Estimates from a network trained on simulations for possibly hypothetical materials (not simulated directly).

When Cs1 F3 Ni1 (No. 166) (300 K) is calculated with ML-r²SCAN+U, the kL (no isotope scattering) is 2.36 W m⁻¹ K⁻¹.
When P63/mmc AgAlO2(10-10) on P42/mnm MgF2(101) is calculated with ML-r²SCAN+rVV10 (remark: this method failed a lab check), the work of separation W_sep is 0.67 J/m^2.
We ran ML-r²SCAN with HSE06 band edges on V_Ga in Al3 Ga1 P4 (No. 215) (in the growth regime where the defect forms most readily) (remark: further charges may be stable) and found that its midgap formation energy is 3.75 eV.
When O8 Rb3 Sm1 Ta2 (No. 164) is calculated with ML-HSE06 (remark: 4f levels left out), the predicted bandgap is 5.91 eV.